compound  functional  remark  electron barrier from the first layer into the second [eV]
In0.8125Ga0.1875As/Hg0.3125Cd0.6875Se on InAs(001)  ML-HSE06+SOC  this method failed a lab check  -0.04
silicon/GaAsSb (12.5% Sb) heterojunction, coherently strained to (110)-oriented Si  ML-HSE06+SOC  this method failed a lab check  0.20